{"formula": "Mo₂VTa₂", "sg": "R3̄m, #166", "xc": "ML-r²SCAN", "largest atomic moment [μB]": 0.60}
{"formula": "CaNi(GeO3)2", "sg": "R-3", "case": "at 300 K", "xc": "ML-r2SCAN+U", "median speed (heat carriers) [km/s]": 3.74}
{"formula": "C₁₂H₁₂Br₂CuN₂", "sg": "C2/c, #15", "xc": "ML-r2SCAN+rVV10 shifted to the HSE06 gap", "refractive index at long wavelengths": 1.83}
{"formula": "Bi₆AgS₉", "sg": "C2/m, #12", "xc": "ML-r2SCAN+rVV10", "least unscreened plasma energy over polarisations [eV]": 1.08}